Machine-learning estimates, not calculations

The Lu_Hf–Cr_i complex in baddeleyite-type hafnium oxide was studied in ML-estimated hybrid DFT (HSE06) (remark: shallow levels aren't counted), where its (2−/−) thermodynamic transition level above the valence band edge equals 5.1 eV.
The N_C–Cu_i complex in 4H-silicon carbide was studied in ML-predicted hybrid DFT (HSE06) (remark: shallow levels aren't counted), where its (0/2+) thermodynamic transition level above the valence band edge equals 1.9 eV.